# Properties predicted by machine learning for real and hypothetical materials

When Co1 Rh1 Ta1 Zr1 in No. 119 is calculated with ML-r²SCAN, the maximum plasma frequency is 4.08 eV.

When V6Au5Sn in C2221 is calculated with ML-r²SCAN, the maximum plasma frequency is 3.02 eV.

We ran ML-r²SCAN on Ag2 Co1 Mg2 Rh1 Sr2 in No. 123 and found that its maximum plasma frequency is 3.46 eV.

We ran ML-r²SCAN on Co3 La2 in No. 63 and found that its maximum plasma frequency is 2.25 eV.

We ran ML-r²SCAN on CsSc3WC11 in Cm and found that its maximum plasma frequency is 2.05 eV.

When Fe1 Os2 Ta3 in No. 65 is calculated with ML-r²SCAN, the maximum plasma frequency is 4.10 eV.

We ran ML-r²SCAN on Al6 Co6 La1 in No. 111 and found that its maximum plasma frequency is 2.50 eV.

When La2 Te1 in No. 194 is calculated with ML-r²SCAN, the maximum plasma frequency is 2.50 eV.

When Al2 Ni1 Yb1 in No. 166 is calculated with ML-r²SCAN, the maximum plasma frequency is 3.71 eV.

When Al2 Ca1 Sc2 in No. 127 is calculated with ML-r²SCAN, the maximum plasma frequency is 3.81 eV.

When Zr3TaN8 in R-3m is calculated with ML-r2SCAN+rVV10, the maximum plasma frequency is 3.21 eV.

When Al5 Au1 Cu5 Ni8 Pt1 in No. 123 is calculated with ML-r²SCAN, the maximum plasma frequency is 4.94 eV.

When Ni3Ga2Al in P6/mmm is calculated with ML-r²SCAN, the maximum plasma frequency is 8.12 eV.

When In1 Ru5 Si4 in No. 123 is calculated with ML-r²SCAN, the maximum plasma frequency is 5.66 eV.

We ran ML-r²SCAN on Ag1 Cu4 in No. 87 and found that its maximum plasma frequency is 8.77 eV.

When Pt2 Sr1 in No. 186 is calculated with ML-r²SCAN, the maximum plasma frequency is 3.84 eV.

When La5 Pd9 Si7 in No. 38 is calculated with ML-r²SCAN, the maximum plasma frequency is 3.02 eV.

We ran ML-r²SCAN on Cu1 Ga4 in No. 139 and found that its maximum plasma frequency is 8.86 eV.

When Cd1 Pd1 Rh2 in No. 139 is calculated with ML-r²SCAN, the maximum plasma frequency is 4.53 eV.

We ran ML-r2SCAN+rVV10 on Ag2 Cu1 Nb4 Sb1 in No. 121 and found that its maximum plasma frequency is 4.01 eV.

When H3 Pt2 Rh1 in No. 191 is calculated with ML-r²SCAN, the maximum plasma frequency is 6.81 eV.

When Ag3 La2 Si1 Ti4 in No. 115 is calculated with ML-r²SCAN, the maximum plasma frequency is 2.39 eV.

We ran ML-r2SCAN+rVV10 on Ag1 Bi4 Rh3 Zr2 in No. 115 and found that its maximum plasma frequency is 3.44 eV.

We ran ML-r²SCAN on Sr8InCu2 in Imm2 and found that its maximum plasma frequency is 1.96 eV.